# Values estimated by a neural network

ML-r²SCAN+rVV10 run on (ZrO2)0.611(Ga2O3)0.222(Al2O3)0.167 glass (remark: a learned potential made the glass) finished: mass density ρm = 4.87 g/cc
ML-r²SCAN+rVV10 run on (Sc2O3)0.342(TiO2)0.497(BaO)0.161 glass (remark: a learned potential made the glass) finished: mass density ρm = 4.13 g/cc
ML-r²SCAN+rVV10 run on Hf0.9Al0.1O0.688N0.841 glass (remark: a learned potential made the glass) finished: mass density ρm = 9.65 g/cc
ML-r²SCAN+rVV10 run on Ge24P28Te48 glass (at.%) (remark: a learned potential made the glass) finished: mass density ρm = 4.85 g/cc
ML-r²SCAN+rVV10 run on (SrO)0.73(HfO2)0.27 glass (remark: a learned potential made the glass) finished: mass density ρm = 5.67 g/cc
ML-r²SCAN+rVV10 run on (TiO2)0.529(La2O3)0.243(Sc2O3)0.228 glass (remark: a learned potential made the glass) finished: mass density ρm = 4.88 g/cc
ML-r²SCAN+rVV10 run on Zn13Si66Se21 glass (at.%) (remark: a learned potential made the glass) finished: mass density ρm = 3.59 g/cc
ML-r²SCAN+rVV10 run on (Ta2O5)0.632(Bi2O3)0.198(Al2O3)0.057(ZnO)0.113 glass (remark: a learned potential made the glass) finished: mass density ρm = 7.69 g/cc
ML-r²SCAN+rVV10 run on (La2O3)0.59(Al2O3)0.41 glass (remark: a learned potential made the glass) finished: mass density ρm = 5.23 g/cc
ML-r²SCAN+rVV10 run on (In2O3)0.198(SnO2)0.371(SiO2)0.335(WO3)0.096 glass (remark: a learned potential made the glass) finished: mass density ρm = 5.52 g/cc
ML-r²SCAN+rVV10 run on (ZrO2)0.49(TiO2)0.33(BaO)0.18 glass (remark: a learned potential made the glass) finished: mass density ρm = 4.94 g/cc
ML-r²SCAN+rVV10 run on (SiO2)0.592(Al2O3)0.254(B2O3)0.155 glass (remark: a learned potential made the glass) finished: mass density ρm = 2.34 g/cc